Machine-learning estimates, not calculations

At the ML-predicted HSE06 level, Ag on Hf's site next to Ag on Hf's site in monoclinic HfO2 [P21/c] shows an E$_{b}$ (isolated defects minus complex) for Ag$_{\mathrm{Hf}}$ (q = -1) + Ag$_{\mathrm{Hf}}$ (q = 0) -> (Ag$_{\mathrm{Hf}}$–Ag$_{\mathrm{Hf}}$) (q = -1) of 0.92 eV.